Rough figures, taken from calculations and perturbed at random

rhombohedral LaAlO3, missing Al atom paired with a missing O atom by approximate HSE06 (remark: the host may rearrange around v_Al–v_O(+2)) -> binding energy (positive if they attract) (v_Al(0) + v_O(+2) → v_Al–v_O(+2)) 1.6 eV
monoclinic HfO2, Lu_Hf-Sn_Hf pair by approximate HSE06 -> binding energy with pair and constituents neutral -0.02 eV
c-Si, Zn on the Si sublattice adjacent to the Sb_Si substitutional defect by approximate HSE06 -> energy of the 0/-1 transition above the valence band top 0.12 eV
InGaZnO4 [P2/m], substitutional N on the O sublattice beside Al replacing a Ga atom, an ordered alloy by approximate HSE06 -> binding energy (positive if they attract) (Fermi level at mid-gap) 0.06 eV
HfZrO4 [Pc], Ga on Hf's site next to La on Hf's site, an ordered alloy by approximate HSE06 (remark: the host may rearrange around Ga_Hf–La_Hf(0)) -> energy of the 0/-2 transition above the valence band top 1.47 eV
germanium, -2 state of P_Ge–V_Ge pair, unpaired electrons: 1 by approximate r2SCAN (remark: At the lowest form or the saddle a carrier is only weakly bound, and spreads over much of the supercell) -> migration barrier (in all three dimensions) 0.82 eV
zinc-blende ZnSe, single In atom replacing Zn with Al substituting for Zn as its nearest neighbour by approximate HSE06 -> binding energy (positive if they attract) (Al_Zn(+1) + In_Zn(+1) + 2 e⁻ → Al_Zn–In_Zn(0)) 0.15 eV
4H-SiC, Cl_C-Mg_Si pair by approximate HSE06 -> fixed-charge binding energy for Cl_C(+2) + Mg_Si(-2) → Cl_C–Mg_Si(0) 3.44 eV
monoclinic ZrO2, O monovacancy next to C occupying one O site by approximate HSE06 (remark: C_O–v_O(+8) is lower with its parts further apart; the host may rearrange around C_O–v_O(+8); C_O–v_O(+8) may not be converged; C_O(+6) may not be converged) -> complex binding energy for total charge +8 -1.6 eV
alpha-Al2O3 [R-3c], nearest-neighbor pair of an O_i interstitial and Ga substituting for Al by approximate HSE06 -> E_B (neutral) 0.51 eV
Cu2O [Pn-3m], He migration by the interstitial mechanism, cuprite, charge 0 by approximate r2SCAN -> migration barrier (in all three dimensions) 0.27 eV
wurtzite GaN, O-on-N substitution and S occupying one N site on neighbouring sites by approximate HSE06 -> binding energy (positive if they attract) (between neutral defects) -0.71 eV
GeO2 [P42/mnm], Ta(i) with charge +3, rutile by approximate r2SCAN -> migration barrier (along [0 0 1]) 3.05 eV
monoclinic Ga2O3, Li replacing a Ga atom by approximate HSE06 -> position of the +1/0 level above the VBM 1.09 eV
wurtzite AlN [P63mc], Zr_Al-V_Al pair by approximate HSE06 (remark: v_Al can rearrange into a lower defect) -> pair binding energy (Zr_Al(+1) + v_Al(-1) → Zr_Al–v_Al(0)) 1.49 eV
zinc-blende SiGe, B on Ge's site next to a vacancy of Si, an ordered alloy by approximate HSE06 -> equilibrium binding energy at mid-gap -0.14 eV
bixbyite In2O3, single H interstitial immediately neighbouring the Zr_In substitutional defect by approximate HSE06 -> reaction energy gain for Zr_In(+1) + H_i(+1) → Zr_In–H_i(+2) -0.22 eV
rutile TiO2, Hf substituting Ti and migrating via a Ti vacancy in the -4 charge state by approximate HSE06 -> diffusion barrier (along [0 0 1]) 2.05 eV
Y2O3 [Ia-3], Ni interstitial [+2], bixbyite, unpaired electrons: 2 by approximate r2SCAN -> migration barrier (in all three dimensions) 0.92 eV
A-La2O3, hafnium on the lanthanum site next to substitutional zirconium on the lanthanum sublattice by approximate HSE06 -> transition level for +2/0 relative to the VBM 4.42 eV
fluorite CaF2, F_i defect and F at an interstitial site side by side by approximate HSE06 -> binding energy of the pair in charge state 0 0.23 eV
bulk 2H-MoS2, chlorine atom occupying a sulfur site paired with substitutional rhenium on the molybdenum sublattice by approximate HSE06 (remark: the donor level of Re_Mo is probably too deep) -> binding energy (positive if they attract) (Cl_S(0) + Re_Mo(0) → Cl_S–Re_Mo(0)) 0.65 eV
litharge-type SnO, V_Sn-H_i complex by approximate HSE06 -> complex binding energy, v_Sn(-2) + H_i(+1) → v_Sn–H_i(-1) 1.61 eV
MgO [Fm-3m], Al_Mg-V_Mg pair by approximate HSE06 -> E_C − ε(+2/+1) 6.72 eV
diamond (C), 1NN complex of Al on the C sublattice with Be on the C sublattice by approximate HSE06 -> binding energy (positive if they attract) (between neutral defects) 5.29 eV
bulk hexagonal BN, C on the N site paired with a vacancy on the N site by approximate HSE06 (remark: C_N–v_N(0) has rearranged away from the named sites; C_N–v_N(-1) has rearranged away from the named sites) -> transition level above valence band (0/-1) 4.17 eV
HfSiO4 [I41/amd], V_O defect immediately neighbouring a vacancy on the Si sublattice by approximate HSE06 (remark: the host may rearrange around v_O–v_Si(-4); v_O–v_Si(-4) may not be converged; v_O–v_Si can rearrange into a lower defect) -> -3/-4 level relative to the VBM 6.81 eV
GaAs, Be(Ga) diffusing via V(Ga), q = -4, zinc-blende by approximate r2SCAN (remark: The guest and the vacancy have formal charges of one sign, so they may repel, and be kept together only by the definition) -> migration barrier (in all three dimensions) 2.16 eV
bixbyite Sc2O3, K atom at an interstitial site carrying total charge +1 by approximate r2SCAN -> rate-limiting migration barrier (in all three dimensions) 2.39 eV